Estimates for ideal, clean interfaces

Task: estimate the estimated r2SCAN+rVV10 result for Pnma PtSi(011) on P2/c ZnWO4(110) (remark: this method failed a lab check: work of separation).
Answer: work of separation 2.26 J/m^2

Task: estimate the estimated r2SCAN+rVV10 result for F-43m ZnSe(111)A on I4/m Ga2Te5(100).
Answer: work of separation 0.37 J/m^2

Task: estimate the estimated r2SCAN+rVV10 result for Rh(111) on top of BeO(0001)B (remark: this method failed a lab check: work of separation).
Answer: work of separation 1.4 J/m^2

Q: What does estimated r2SCAN+rVV10 give for TaB2(10-12) on top of CoSi2(110)?
A: The work of separation is 3.55 J/m^2.

Q: What does estimated r2SCAN+rVV10 give for BaMoO3(100) on top of LaGa2(10-11)?
A: The work of separation is 2.01 J/m^2.

Task: estimate the estimated r2SCAN+rVV10 result for Ti5Se4(100) on top of W5Si3(110).
Answer: work of separation 1.74 J/m^2

Q: What does estimated r2SCAN+rVV10 give for LaRu2(110) on top of Bi(01-12)?
A: The work of separation is 2.25 J/m^2.

Task: estimate the estimated r2SCAN+rVV10 result for Ir(111) on Sc2Si2O7(110) (thortveitite structure) (remark: this method failed a lab check: a work of adhesion's change between two substrates).
Answer: work of separation 0.96 J/m^2

Q: What does estimated r2SCAN+rVV10 give for SrRuO3(010) on top of Ni3S2(10-11)?
A: The work of separation is 1.9 J/m^2.

Task: estimate the estimated r2SCAN+rVV10 result for Ta2N(0001) on top of GdAlO3(110) (remark: this method failed a lab check: work of separation).
Answer: work of separation 2.33 J/m^2

Task: estimate the estimated r2SCAN+rVV10 result for RbCaF3(110) on top of SiC(110) (F-43m).
Answer: work of separation 1.65 J/m^2

Task: estimate the estimated r2SCAN+rVV10 result for Pnma CaZrO3(010) on C2/c Y2MoO6(100).
Answer: work of separation 1.61 J/m^2

Q: What does estimated r2SCAN+rVV10 give for TmAu(111) on top of CaMg2Bi2(0001) (remark: this method failed a lab check: work of separation)?
A: The work of separation is 1.81 J/m^2.

Task: estimate the estimated r2SCAN+rVV10 result for Pnnm PtGe2(110) on Pna21 BiInO3(010) (remark: this method failed a lab check: work of separation).
Answer: work of separation 1.28 J/m^2

Q: What does estimated r2SCAN+rVV10 give for Cmcm TaB(010) on P-421m BaS3(001) (remark: this method failed a lab check: work of separation)?
A: The work of separation is 3.38 J/m^2.

Q: What does estimated r2SCAN+rVV10 give for YbIn(110) on top of TiO2(101) (I4_1/amd) (remark: this method failed a lab check: work of separation)?
A: The work of separation is 1.77 J/m^2.

Q: What does estimated r2SCAN+rVV10 give for Pb(111) on top of TiO(20-1)?
A: The work of separation is 1.38 J/m^2.

Task: estimate the estimated r2SCAN+rVV10 result for ZrRu(110) on top of MgF2(110) (remark: this method failed a lab check: work of separation).
Answer: work of separation 1.04 J/m^2

Q: What does estimated r2SCAN+rVV10 give for YbHg(110) on top of Hf3Ge(100)?
A: The work of separation is 2.43 J/m^2.

Task: estimate the estimated r2SCAN+rVV10 result for LaSn3(111) on top of Sc5Si3(0001).
Answer: work of separation 1.85 J/m^2

Q: What does estimated r2SCAN+rVV10 give for Pd2Si(11-21) on top of BaMoO3(111)?
A: The work of separation is 2.76 J/m^2.

Q: What does estimated r2SCAN+rVV10 give for Fm-3m Al(110) on Ibam Ba2ZnSb2(010) (remark: this method failed a lab check: work of separation)?
A: The work of separation is 0.75 J/m^2.

Q: What does estimated r2SCAN+rVV10 give for Ni3B(001) on top of V3Sb(110)?
A: The work of separation is 5.7 J/m^2.

Task: estimate the estimated r2SCAN+rVV10 result for ZnIn2Se4(100) on top of MgO(100).
Answer: work of separation 0.19 J/m^2

Q: What does estimated r2SCAN+rVV10 give for Cr(100) on top of BaO2(001) (remark: this method failed a lab check: work of separation)?
A: The work of separation is 4.54 J/m^2.

Task: estimate the estimated r2SCAN+rVV10 result for ScAl3(110) on top of FeRh(100).
Answer: work of separation 3.9 J/m^2

Q: What does estimated r2SCAN+rVV10 give for MgCl2(0001) on top of Ag2O3(010)?
A: The work of separation is 0.31 J/m^2.

Task: estimate the estimated r2SCAN+rVV10 result for tetragonal HfO2(100) on top of Rb2PbCl6(110).
Answer: work of separation 0.42 J/m^2

Task: estimate the estimated r2SCAN+rVV10 result for Pm-3m CuAu3(110) on Cmcm Sr2Ta2O7(010) (remark: this method failed a lab check: work of separation).
Answer: work of separation 1.02 J/m^2

Task: estimate the estimated r2SCAN+rVV10 result for KAlF4(001) on top of HfO2(010) (Pbca).
Answer: work of separation 0.32 J/m^2

Task: estimate the estimated r2SCAN+rVV10 result for tetragonal MoO2(100) on top of ScPO4(110) (remark: this method failed a lab check: work of separation).
Answer: work of separation 2.1 J/m^2

Task: estimate the estimated r2SCAN+rVV10 result for LaMg(100) on top of NbSi2(10-10).
Answer: work of separation 2.95 J/m^2